Estimated by a model fitted to DFT

At the surrogate HSE06 level, interstitial F next to interstitial Li in monoclinic HfO2 (remark: shallow levels aren't counted) shows a thermodynamic 0/-2 level above the valence band of 5.68 eV.

According to estimated HSE06, the N_i defect immediately neighbouring the Al_Si substitutional defect in 4H-SiC (remark: shallow levels aren't counted) has a ε(+1/0) referenced to the valence band edge of 0.53 eV.

At the ML-estimated HSE06 level, substitutional Mg on the Si site paired with Sb at a site normally held by Si at nearest-neighbour distance in diamond cubic Si [Fd-3m] (remark: shallow levels aren't counted) shows a 0/-1 level relative to the VBM of 0.32 eV.